ML estimates for real and hypothetical materials:

Within ML-DFT (r2SCAN), La3TiSn2O3 (space group P63/mmc) is found to have an electron-phonon resistivity at 300 K of 77 μΩ·cm.
La3Mg2O9Sb (space group P2_1/c) was studied in ML-DFT (r2SCAN), where its predicted band-gap energy equals 4.55 eV.
Ac2BiF7SnTe2 (001) (space group Pbca) (from the bulk band edges) was studied in ML-hybrid DFT (HSE06), where its ionization potential (IP) equals 5.11 eV.
Within ML-DFT (r2SCAN), N2Na3Nb4Pb (0001) (space group P-3m1) is found to have a work function φ of 3.54 eV.
MoSi2N4 monolayer supported on Ni(111) was studied in ML-r2SCAN+rVV10, where its unrelaxed work of separation W_sep equals 0.52 J/m^2.
Within ML-r2SCAN+rVV10, F6SnZn (space group R-3) is found to have a predicted band-gap energy of 4.73 eV.
Within ML-r2SCAN+rVV10, CO5Zn3 (space group P6_3/mmc) is found to have a predicted band-gap energy of 1.78 eV.
Within ML-r2SCAN+rVV10, a stack of two LuOI monolayers (remark: this method failed a lab check) is found to have a work of separation of 0.265 J/m^2.
Within ML-r2SCAN+rVV10, amorphous Ge29Ag21Hf50 (remark: a learned potential made the glass) is found to have a mass per unit volume of 11.74 g/cm3.
hexagonal Sr(10-10) on an orthorhombic GeAsSe(001) substrate was studied in ML-r2SCAN+rVV10 with HSE06 band edges (remark: this method failed a lab check), where its n-type SBH equals 1.12 eV.
Within ML-r2SCAN+rVV10 with HSE06 band edges, tetragonal Sn(100) on a hexagonal AlN(11-20) substrate, fit 4 (remark: this method failed a lab check) is found to have an n-type SBH of 2.59 eV.
Within ML-r2SCAN+rVV10 with HSE06 band edges, hexagonal Hf2S(0001) on a cubic MgAl2O4(111) substrate (remark: this method failed a lab check) is found to have an n-type SBH of 1.92 eV.
GdFe9Si4 (space group I4/mcm) was studied in ML-DFT (r2SCAN), where its plasma frequency ω_p equals 2.61 eV.
amorphous Co47Si36Sr17 oxynitride with 50% N was studied in ML-DFT (r2SCAN) (remark: a learned potential made the glass), where its static dielectric constant ε_0 equals 12.1.
Within ML-DFT (r2SCAN), amorphous HfSiO4 with a BaSn metal gate (remark: a learned potential made the glass; this method failed a lab check) is found to have an effective metal work function of 3.61 eV.
AcBi3Mg3 (11-20) (space group R-3) was studied in ML-r2SCAN+rVV10, where its specific surface energy equals 0.63 J/m^2.
Within ML-DFT (r2SCAN), In2RhY (space group Cmcm) is found to have a plasma frequency ω_p of 4.22 eV.
Within ML-DFT (r2SCAN), the Ru(Y) alloy at 550 K is found to have a segregation free energy at grain boundaries (ΔF_seg) of -1.13 eV.
clinopyroxene GeMnO3 (11-1) was studied in ML-DFT (r2SCAN), where its ionization potential (IP) equals 5.35 eV.
a stack of two ScTe monolayers was studied in ML-r2SCAN+rVV10 (remark: this method failed a lab check), where its work of separation equals 0.395 J/m^2.
Co2Fe6O48S9Se3 (space group P-1) was studied in ML-DFT (r2SCAN) (remark: without LO-TO splitting), where its highest-frequency Γ mode without LO–TO splitting equals 1286 1/cm.
Within ML-DFT (r2SCAN), chalcopyrite MgSb2Si (110) (from the bulk band edges) is found to have an ionization potential (IP) of 4.91 eV.
Si0.8125Ge0.1875/In0.5625Ga0.4375As on Al0.25Ga0.75As(110) was studied in ML-HSE06 with spin–orbit coupling (remark: this method failed a lab check), where its ΔE_v (Si0.8125Ge0.1875 relative to In0.5625Ga0.4375As) equals -0.22 eV.
Within ML-r2SCAN+rVV10, ThCo (space group P63/mmc) is found to have a bulk modulus B_0 of 102 GPa.